These calculated values have been blurred a little, so none is exact

## monoclinic HfO2 (P21/c), nearest-neighbour pair of W substituting for Hf and C occupying one O site
approximate HSE06 results
remark: C_O–W_Hf can rearrange into a lower defect
fixed-charge binding energy for C_O(-1) + W_Hf(+1) → C_O–W_Hf(0): 3.38 eV

## beta-Ga2O3 (C2/m), S on O's site next to a vacancy of O
approximate HSE06 results
binding energy (positive if they attract) (between neutral defects): -0.28 eV

## zinc-blende InP (F-43m), complex of an O_P substitution and O replacing a P atom
approximate HSE06 results
binding energy (Fermi level at the valence band's top): 0.17 eV

## α-quartz SiO2, B on Si's site next to Hf on Si's site
approximate HSE06 results
pair binding energy at total charge 0: 0.24 eV

## Hf0.5Zr0.5O2 in hafnia's polar orthorhombic form, with Hf and Zr in alternate (001) planes, Ga on Hf's site next to Y on Zr's site
approximate HSE06 results
energy lowering upon pairing, Ga_Hf(0) + Y_Zr(0) → Ga_Hf–Y_Zr(0): 1.31 eV

## m-ZrO2, N-on-O substitution paired with Ge substituting for Zr at nearest-neighbour distance
approximate HSE06 results
thermodynamic charge transition level (+1/-1) from the valence band: 2.52 eV

## silicon, P_Si substitutional defect in the first coordination shell of Ge at a site normally held by Si
approximate HSE06 results
equilibrium binding energy at the valence band's top: 0.06 eV

## diamond, Mg in interstitial configuration, q = +2
approximate r2SCAN results
activation energy for migration (in all three dimensions): 2 eV

## 4H-SiC (P63mc), vacancy on the C site
approximate HSE06 results
+2/+1 ionization level above the VBM: 1.86 eV

## HfSiO4 (I41/amd), Y on Hf's site next to a vacancy of O
approximate HSE06 results
binding energy (Fermi level at mid-gap): 0.42 eV

## In2O3 (Ia-3), C atom at an interstitial site with charge +4, bixbyite
approximate r2SCAN results
hopping barrier for long-range diffusion (in all three dimensions): 1.7 eV

## α-Al2O3, C atom occupying an Al site next to a Cl atom occupying an O site
approximate HSE06 results
remark: C_Al–Cl_O(-3) has rearranged away from the named sites; C_Al–Cl_O can rearrange into a lower defect; the host may rearrange around C_Al(-3)
charge-conserving binding energy for C_Al(-3) + Cl_O(+1) + e⁻ → C_Al–Cl_O(-3): 5.18 eV

## wurtzite GaN, Cd_Ga-Cd_Ga complex
approximate HSE06 results
ε(-1/-2) above the valence band maximum: 1.13 eV